Surrogate-model predictions

[ML-predicted HSE06] Si, N interstitial in the 0 charge state, diamond-cubic: hopping barrier for long-range diffusion = 1.22 eV
[estimated r2SCAN] CaF2 (Fm-3m), Zr migration by the interstitial mechanism, fluorite-type, charge 0: migration barrier = 1.56 eV
[estimated HSE06] α-Al2O3 (R-3c), Be_i interstitial beside a Li atom occupying an Al site: binding energy at E_F = the valence band's top = 0.07 eV
[surrogate HSE06] diamond, Al in place of one C atom next to a Re atom occupying a C site: energy released by the reaction Al_C(-1) + Re_C(+2) → Al_C–Re_C(+1) = 2.55 eV
[surrogate HSE06] 4H-SiC (P63mc), complex of substitutional Mg on the Si sublattice and Te in place of one Si atom: association energy for Mg_Si(-2) + Te_Si(+2) → Mg_Si–Te_Si(0) = 1.83 eV
[ML-estimated HSE06] Si3N4 (P63/m), migration of interstitial Ga, β-phase, charge 0: energy barrier for diffusion (excluding formation) = 0.24 eV
[surrogate HSE06] wurtzite BeO, +1 state of interstitial Ga: migration enthalpy = 0.83 eV
[surrogate HSE06] zinc-blende InP (F-43m), P_In substitution beside a Ge atom occupying an In site: energy lowering upon pairing, Ge_In(+1) + P_In(+2) → Ge_In–P_In(+3) = -0.54 eV
[ML-predicted HSE06] polar orthorhombic HfO2, As-on-Hf substitution and the In_Hf substitutional defect on neighbouring sites (remark: shallow levels aren't counted): ε(0/-2) above the valence band maximum = 3.52 eV
[ML-predicted HSE06] 2H-AlN, Ta_Al-Zn_Al complex: complex binding energy, Ta_Al(0) + Zn_Al(-1) → Ta_Al–Zn_Al(-1) = 0.15 eV
[ML-HSE06] HfZrO4 (Pc), complex of the Mg-on-Zr substitution and a single O atom replacing Hf at nearest-neighbour separation, an ordered alloy (remark: shallow levels aren't counted): position of the -1/-2 level above the VBM = 1.72 eV
[estimated HSE06] bixbyite In2O3 (Ia-3), Sn_In-Cl_i complex: binding energy for E_F pinned at the host's own trapped hole's level = -0.45 eV
[estimated HSE06] wurtzite GaN, complex of Ca in place of one Ga atom and P at a Ga site: defect-pair binding energy for Ca_Ga(-1) + P_Ga(+2) → Ca_Ga–P_Ga(+1) = 1.31 eV
[surrogate HSE06] tetragonal SrTiO3, first-neighbour pair formed by one C atom in place of a host Ti atom and Si at a site normally held by Sr (remark: shallow levels aren't counted): +3/+2 level, VBM-referenced = 0.51 eV
[surrogate HSE06] 2H-WSe2, nearest-neighbor pair of a H interstitial and substitutional F on the Se sublattice (remark: shallow levels aren't counted): position of the +2/+1 level above the VBM = 0.44 eV
[ML-r2SCAN] LiTaO3, As_O + V_O complex, q = -1, rhombohedral: hopping barrier for long-range diffusion = 3.63 eV
[surrogate HSE06] quartz-type GeO2, substitutional Ti on the Ge sublattice beside a Nb atom occupying a Ge site: stabilization energy of the pair in Nb_Ge(+1) + Ti_Ge(0) → Nb_Ge–Ti_Ge(+1) = 0.17 eV
[ML-predicted HSE06] alpha-quartz SiO2 (P3221), Ag on Si's site next to As on O's site: binding energy (positive if they attract) (Ag_Si(-1) + As_O(0) → Ag_Si–As_O(-1)) = 5.15 eV
[surrogate HSE06] beta-Ga2O3, nearest-neighbour pair of a single Nb atom replacing Ga and Hf occupying one Ga site: binding energy of the pair in charge state +1 = 0.14 eV
[ML-HSE06] zinc-blende ZnSe, B at a site normally held by Zn adjacent to a single Nb atom replacing Zn (remark: shallow levels aren't counted): energy of the +2/+1 transition above the valence band top = 1.57 eV
[estimated HSE06] zinc-blende ZnTe, Ni_i defect paired with the B-on-Zn substitution at nearest-neighbour distance: energy lowering upon pairing, B_Zn(+1) + Ni_i(+1) → B_Zn–Ni_i(+2) = -0.1 eV
[ML-HSE06] rutile SnO2, arsenic on the tin site next to a fluorine atom occupying an oxygen site: charge-conserving binding energy for As_Sn(+1) + F_O(+1) → As_Sn–F_O(+2) = -0.23 eV
[estimated HSE06] zinc-blende GaAs, Zr_Ga-H_i pair: pair binding energy for a Fermi level at mid-gap = 0.39 eV
[ML-estimated HSE06] baddeleyite (ZrO2), Ni interstitial next to the vanadium interstitial (remark: shallow levels aren't counted): (+4/+5) charge transition level above the VBM = 1.78 eV
[ML-estimated HSE06] α-SnO (P4/nmm), W on Sn's site next to interstitial vanadium (V, which isn't a vacancy): binding energy (positive if they attract) (between neutral defects) = 0.72 eV
[ML-predicted HSE06] InGaZnO4 (P2/m), one P atom in place of a host O atom as a nearest neighbour of Zr on the Zn sublattice, an ordered alloy (remark: shallow levels aren't counted): transition level above valence band (+7/+5) = 0.69 eV
[surrogate HSE06] wurtzite ZnO, Ta at a site normally held by Zn as a nearest neighbour of F substituting for O (remark: shallow levels aren't counted): +3/+2 thermodynamic level (from VBM) = 1.68 eV
[ML-predicted HSE06] zircon, ZrSiO4, nearest-neighbour configuration of the Cu_Zr substitutional defect and the C_i defect (remark: shallow levels aren't counted): 0/-1 ionization level above the VBM = 3.25 eV